The following values are all machine-learning estimates of the named functional's results, rather than calculations or measurements. Some random noise has been added.

For an interstitial S atom adjacent to the Co-on-Si substitution in Si (Fd-3m) (remark: all defects neutral), the binding energy at the ML-estimated HSE06 level of theory is 1.6 eV.
[ML-estimated HSE06] The interstitial detachment energy (cost of moving the added interstitial far from the cluster, all species neutral) for silicon containing a single W interstitial attached to a dopant-vacancy complex of composition InV is 2.6 eV.
Question: For a defect pair in SiGe, ordered as zinc blende (the real alloy is random) with a single Ca atom replacing Si next to Ru occupying one Si site, what is the pairing energy (isolated neutral defects minus neutral pair, positive if bound) in ML-estimated HSE06? Answer: about 0.86 eV.
Going by ML-estimated HSE06, the defect-pair binding energy (all species neutral, positive for attraction) for germanium containing an interstitial Ti atom and the S interstitial as nearest neighbours should be 1.0 eV.
We consider the nearest-neighbour pair of Hf at a site normally held by Si and an interstitial Li atom in silicon, for which the ML-estimated HSE06 association energy (energy released on pairing, with all species neutral) is about 0.3 eV.
The ML-estimated HSE06 value of the interstitial binding energy (relative to the existing neutral cluster and a distant neutral interstitial, positive if bound) for a complex of one vacancy and four C on adjoining lattice sites in Si after capturing a single Sc interstitial is about 6.0 eV.
Going by ML-estimated HSE06, the binding energy of the added interstitial for Si (Fd-3m) containing the C_i defect attached to a vacancy decorated with three Mg on adjacent substitutional sites (remark: all defects neutral) should be 2.1 eV.
The value we adopt for the ML-estimated HSE06 complex binding energy (sum of the two neutral formation energies minus that of the neutral pair) of an extra H atom between lattice sites next to the Nb_Ge substitutional defect in SiGe, ordered as zinc blende (the real alloy is random) is about 1.29 eV.
With exchange and correlation described by ML-estimated HSE06, the total binding energy (energy released on assembling the neutral cluster from isolated neutral defects) for a vacant site bordered by two Ga and one Mg in substitutional positions in Ge is 2.5 eV.
ML-estimated HSE06 predicts the binding energy of the added interstitial for a vacancy with one Zn on neighbouring lattice sites in germanium with an extra Mn atom between lattice sites attached (remark: all defects neutral) to be about 3.0 eV.
For the pairing energy (isolated neutral defects minus neutral pair, positive if bound) for Re substituting for Ge with Mo at a site normally held by Ge as its nearest neighbour in Ge, the ML-estimated HSE06 value is about 1.8 eV.
The ML-estimated HSE06 data give the defect-pair binding energy for an interstitial W atom next to a substitutional Sn atom in silicon (remark: all defects neutral) as -0.1 eV.
Applied to the Zn interstitial and one F atom in place of a host Si atom on neighbouring sites in silicon, ML-estimated HSE06 gives the neutral-pair binding energy as 3.52 eV.
Method: ML-estimated HSE06; property: association energy (energy released on pairing, with all species neutral); structure: In on a host lattice site immediately neighbouring a substitutional Na atom in germanium; value: about 0.65 eV.
For a defect pair in Ge (Fd-3m) with one La atom in place of a host Ge atom next to a substitutional Zn atom, the association energy (energy released on pairing, with all species neutral) at the ML-estimated HSE06 level of theory is 1.19 eV.
For an interstitial Al atom trapped by the vacancy-dopant cluster Te2V in Ge (Fd-3m), the capture energy (drop in energy on adding one neutral interstitial to the neutral cluster) at the ML-estimated HSE06 level of theory is 3.0 eV.
In the case of the nearest-neighbour pair of a single Sc interstitial and a single Ag interstitial in SiGe, the neutral complex binding energy from ML-estimated HSE06 is 1.3 eV.
The table lists the ML-estimated HSE06 interstitial trapping energy for one Au atom in an interstitial position attached to a vacancy whose nearest neighbours include three Ga in silicon (remark: all defects neutral) as 4.59 eV.
